ScGa₇N₈ (space group Cm, monoclinic), zirconium substituting for scandium (ZrSc), defect formation energy minimized over growth conditions / ML-r2SCAN with HSE06 band edges (remark: further charges may be stable) / formation energy with the Fermi level at midgap: -0.19 eV
MgCd₂TeS₂ (space group Cmc2₁, orthorhombic), sulfur monovacancy (VS), defect formation energy minimized over growth conditions / ML-r2SCAN+rVV10 with HSE06 band edges (remark: further charges may be stable) / formation energy with the Fermi level at midgap: 1.49 eV
KTl₇U₂O₁₀ (space group Pm, monoclinic), thallium monovacancy (VTl), defect formation energy minimized over growth conditions / ML-r2SCAN with HSE06 band edges (remark: further charges may be stable) / formation energy with the Fermi level at midgap: 0.40 eV
stannous fluoride (space group Pnma, orthorhombic), interstitial fluorine (Fᵢ), defect formation energy minimized over growth conditions / ML-r2SCAN with HSE06 band edges (remark: further charges may be stable) / formation energy with the Fermi level at midgap: 0.35 eV
Cu₂HgSiTe₃S (space group Cm, monoclinic), magnesium substituting for copper (MgCu), defect formation energy minimized over growth conditions / ML-r2SCAN+rVV10 with HSE06 band edges (remark: further charges may be stable) / formation energy with the Fermi level at midgap: 1.11 eV
La₄Si₂O₇Se₃ (space group I4₁/amd, tetragonal), magnesium substituting for lanthanum (MgLa), defect formation energy minimized over growth conditions / ML-r2SCAN with HSE06 band edges (remark: further charges may be stable) / formation energy with the Fermi level at midgap: 0.74 eV
Cu2HgSiSe4 (space group Pmn21), Br on Se's site, in the growth that favours it most / ML-r2SCAN with HSE06 band edges (remark: further charges may be stable) / formation energy with the Fermi level at midgap: 0.74 eV
ZnInAsTe (space group R3m, rhombohedral), nitrogen substituting for tellurium (NTe), defect formation energy minimized over growth conditions / ML-r2SCAN+rVV10 with HSE06 band edges (remark: further charges may be stable) / formation energy with the Fermi level at midgap: 1.98 eV
ruthenium monosilicide (space group P2₁3, cubic), gallium substituting for silicon (GaSi), defect formation energy minimized over growth conditions / ML-r2SCAN with HSE06 band edges (remark: further charges may be stable) / formation energy with the Fermi level at midgap: 0.30 eV
Ca₄Mg₂Si₃P₈ (space group P4̄3n, cubic), calcium on the silicon site (CaSi), defect formation energy minimized over growth conditions / ML-r2SCAN+rVV10 with HSE06 band edges (remark: further charges may be stable) / formation energy with the Fermi level at midgap: 2.70 eV
Ba₂CeGaS₅ (space group Cmc2₁, orthorhombic), cerium monovacancy (VCe), defect formation energy minimized over growth conditions / ML-r2SCAN+rVV10 with HSE06 band edges (remark: further charges may be stable) / formation energy with the Fermi level at midgap: 1.44 eV
Li₂NdCuOSeS (space group P4/nmm, tetragonal), nitrogen substituting for oxygen (NO) / an ML model of the study of a defect (r2SCAN+rVV10, against HSE06's band edges) (remark: further charges may be stable) / defect formation energy at mid-gap under the most favorable growth conditions: 1.94 eV
Mg₅SeS₄ (space group I4/mmm, tetragonal), interstitial magnesium (Mgᵢ), defect formation energy minimized over growth conditions / ML-r2SCAN with HSE06 band edges (remark: further charges may be stable) / formation energy with the Fermi level at midgap: 1.72 eV
Ag₂GeS₃ (space group Cmc2₁, orthorhombic), manganese substituting for germanium (MnGe) / an ML model of the study of a defect (r2SCAN, against HSE06's band edges) (remark: further charges may be stable) / defect formation energy at mid-gap under the most favorable growth conditions: 0.61 eV
Dy₂OS₂ (space group P2₁/c, monoclinic), hydrogen interstitial (Hᵢ) / an ML model of the study of a defect (r2SCAN, against HSE06's band edges, with one trapped carrier's self-interaction removed) (remark: further charges may be stable) / defect formation energy at mid-gap under the most favorable growth conditions: 1.61 eV
Bi₂PdZrO₆ (space group C2, monoclinic), gallium substituting for zirconium (GaZr), defect formation energy minimized over growth conditions / ML-r2SCAN with HSE06 band edges (remark: further charges may be stable) / formation energy with the Fermi level at midgap: -0.37 eV
Ba₂ZnGe₂O₇ (space group P4̄2₁m, tetragonal), nickel substituting for zinc (NiZn), defect formation energy minimized over growth conditions / ML-r2SCAN with HSE06 band edges (remark: further charges may be stable) / formation energy with the Fermi level at midgap: 0.39 eV
AgGeSiP3 (space group Cm), Sr on Ag's site, in the growth that favours it most / ML-r2SCAN with HSE06 band edges (remark: further charges may be stable) / formation energy with the Fermi level at midgap: 2.52 eV
Bi2OSe2 (space group P-1), Bi on Se's site, in the growth that favours it most / ML-r2SCAN+rVV10 with HSE06 band edges (remark: further charges may be stable) / formation energy with the Fermi level at midgap: 0.91 eV
AgCdInSe₃ (space group Cm, monoclinic), magnesium substituting for indium (MgIn), defect formation energy minimized over growth conditions / ML-r2SCAN+rVV10 with HSE06 band edges (remark: further charges may be stable) / formation energy with the Fermi level at midgap: 0.42 eV
SiAsTe₃ (space group R3̄, rhombohedral), selenium substituting for tellurium (SeTe), defect formation energy minimized over growth conditions / ML-r2SCAN+rVV10 with HSE06 band edges (remark: further charges may be stable) / formation energy with the Fermi level at midgap: 0.07 eV
Zn₃Al₂Te₆ (space group R3, rhombohedral), magnesium substituting for aluminum (MgAl), defect formation energy minimized over growth conditions / ML-r2SCAN+rVV10 with HSE06 band edges (remark: further charges may be stable) / formation energy with the Fermi level at midgap: -0.02 eV
strontium aluminate (space group P2₁/c, monoclinic), palladium substituting for aluminum (PdAl) / an ML model of the study of a defect (r2SCAN, against HSE06's band edges) (remark: further charges may be stable) / defect formation energy at mid-gap under the most favorable growth conditions: 2.71 eV
aluminum sulfide (space group Pccn, orthorhombic), interstitial sulfur (Sᵢ), defect formation energy minimized over growth conditions / ML-r2SCAN with HSE06 band edges (remark: further charges may be stable) / formation energy with the Fermi level at midgap: 1.45 eV